Machine-learning estimates, not calculations

{"formula": "Ru (0001) (P6_3/mmc) on ZnSiO3 (100) (C2/c)", "xc": "ML-estimated r²SCAN+rVV10", "remark": "this method failed a lab check: work of separation", "work of separation per unit area [J m-2]": 1.38}
{"formula": "Be (10-10) (P6_3/mmc) on Ru (0001) (P6_3/mmc)", "xc": "ML-estimated r²SCAN+rVV10", "work of separation per unit area [J m-2]": 5}